Ag(111) on a LaOBr(001) (matlockite structure) substrate
functional: ML-r2SCAN+rVV10
remark: this method failed a lab check
work of separation: 0.36 J/m²

Mo(110) on a Pb-terminated PbTiO₃(100) (tetragonal perovskite structure) substrate
functional: ML-r2SCAN+rVV10
remark: this method failed a lab check
work of separation: 1.28 J/m²

Na(110) on a Pd-terminated PdCoO₂(0001) (delafossite structure) substrate
functional: ML-r2SCAN+rVV10
remark: this method failed a lab check
work of separation: 2.68 J/m²

Co(0001) on a BaF₂(111) (fluorite structure) substrate
functional: ML-r2SCAN+rVV10
remark: this method failed a lab check
work of separation: 0.55 J/m²